Estimates from a network trained on simulations for real and hypothetical materials (not simulated directly):

With ML-HSE06 hybrid DFT, we obtain for a (100)-oriented surface of CdO₅Sn₂ (No. 63) (from the bulk band edges) an ionization potential (IP) of 7.10 eV.

With ML-HSE06 hybrid DFT, we obtain for a (100)-oriented surface of MgSSe₂Zn₂ (No. 36) (from the bulk band edges) an ionization potential (IP) of 6.72 eV.

Calculations on a (011)-oriented surface of AgDyMgTe₃ (No. 63) (from the bulk band edges) with ML-HSE06 hybrid DFT (remark: 4f levels left out) yield an ionization potential (IP) of 5.48 eV.

Calculations on a (001)-oriented surface of Be₂Li₂₀P₁₅Y₅Zn₃ (No. 115) (from the bulk band edges) with ML-r2SCAN+rVV10 yield an ionization potential (IP) of 3.21 eV.

With ML-r2SCAN+U, we obtain for the (10-1) surface of K4Ti4OI12 (Cm) (from the bulk band edges) an ionization potential (IP) of 4.99 eV.

With ML-r2SCAN+rVV10, we obtain for a (21-34)-oriented surface of Ba₂STe (No. 166) (from the bulk band edges) an ionization potential (IP) of 4.45 eV.

Calculations on a (121)-oriented surface of O₃ScY (No. 74) (from the bulk band edges) with ML-HSE06 hybrid DFT yield an ionization potential (IP) of 6.94 eV.

Calculations on a (100)-oriented surface of IO₃PbV (No. 62) (from the bulk band edges) with ML-r2SCAN+rVV10 yield an ionization potential (IP) of 6.04 eV.